Surrogate-model predictions

formula	method	remark	ideal work of separation with unrelaxed surfaces [J/m²]
largely disordered ZnBe in contact with a-Al₂O₃	ML-r²SCAN	a learned potential made the glass	2.06
Co₃Zr in contact with a-ZrO₂, interfacial oxygen 4.5 nm⁻²	ML-r²SCAN	a learned potential made the glass	3.67
largely disordered Hf₃Pd in contact with a-HfO₂	ML-r²SCAN	a learned potential made the glass	4.09
crystalline HfTaC2 on amorphous ZrO2	ML-r²SCAN	a learned potential made the glass	2.17
Sb₃Y in contact with a-SiO₂	ML-r²SCAN	a learned potential made the glass	0.42
crystalline La3NbC4 on amorphous HfO2	ML-r²SCAN	a learned potential made the glass	2.87
crystalline Cr3V on amorphous ZrO2 with 4.5 O/nm² between them	ML-r²SCAN	a learned potential made the glass	3.37
PdSb in contact with a-Al₂O₃	ML-r²SCAN	a learned potential made the glass	0.17
Ir₃Sc in contact with a-Al₂O₃, interfacial oxygen 4.5 nm⁻²	ML-r²SCAN	a learned potential made the glass	3.01
largely disordered Tl3Ni on amorphous HfO2	ML-r²SCAN	a learned potential made the glass	0.43
In₃Nb in contact with a-HfO₂	ML-r²SCAN	a learned potential made the glass	0.62
MnTa on amorphous HfO2	ML-r²SCAN	a learned potential made the glass	3.28
AgHf in contact with a-ZrO₂	ML-r²SCAN	a learned potential made the glass	2.68
largely disordered IrMg in contact with a-ZrO₂	ML-r²SCAN	a learned potential made the glass	3.94
MgTa in contact with a-Al₂O₃, interfacial oxygen 7 nm⁻²	ML-r²SCAN	a learned potential made the glass	2.43
Tl₃Ni in contact with a-Al₂O₃	ML-r²SCAN	a learned potential made the glass	0.28
CoNb on amorphous HfO2	ML-r²SCAN	a learned potential made the glass	2.90
FeMn in contact with a-HfO₂	ML-r²SCAN	a learned potential made the glass	2.65
crystalline BeCr in contact with a-HfO₂	ML-r²SCAN	a learned potential made the glass	3.02
Hf₃Ca in contact with a-HfSiO₄	ML-r²SCAN	a learned potential made the glass	2.50
NbTl in contact with a-HfO₂	ML-r²SCAN	a learned potential made the glass	0.53
MoTi in contact with a-ZrO₂, interfacial oxygen 4.5 nm⁻²	ML-r²SCAN	a learned potential made the glass	3.80
crystalline TaCr on amorphous HfSiO4	ML-r²SCAN	a learned potential made the glass	2.47
crystalline Ti₃MoC₄ in contact with a-HfO₂	ML-r²SCAN	a learned potential made the glass	1.43